Properties predicted by machine learning for possibly hypothetical materials

ML-HSE06 gives trigonal AlRh$_{2}$Si$_{2}$ (P$\bar{3}$m1, No. 164) a predicted VBM–CBM gap of 0.0 eV. ML-r2SCAN predicts that tetragonal AlMo$_{5}$Si$_{2}$ (I4/mcm, No. 140) has a ρ(300 K) of 40 μΩ cm.